ML estimates for known or invented materials (not calculations)

As-site S (SAs) in trigonal AlSiAs (No. 156) was studied in ML-r²SCAN with HSE06 band edges (remark: further charges may be stable), where its transition level ε(+1/0) measured from the VBM equals 1.53 eV.
amorphous As26Si10S64 was studied in ML-r²SCAN+D3 (remark: a learned potential made the glass), where its estimated E_gap (excl. tail states) equals 2.36 eV.
Within ML-r²SCAN+U and HSE06, monoclinic W₂Zn₄O₉ (No. 15) is found to have an ε_inf of 4.93.
The (11̄0) surface of triclinic Ni₃CuAs (No. 1) was studied in ML-DFT-r2SCAN, where its surface energy equals 1.44 J/m^2.
Sc2SbP (R-3m) was studied in ML-DFT-HSE06, where its estimated band gap equals 0.00 eV.
Within ML-r²SCAN with HSE06 band edges, a Hf₅Ge₃/ZnO(0001̄) stack (remark: this method failed a lab check) is found to have an E_c − E_F at the interface of 0.10 eV.
a TiRu/diamond(110) stack was studied in ML-DFT-r2SCAN, where its interfacial energy γ equals 3.73 J/m^2.
Within ML-r²SCAN+rVV10, double-layer PbAs₂Se₄ (remark: this method failed a lab check) is found to have a work of separation W_sep of 0.323 J/m^2.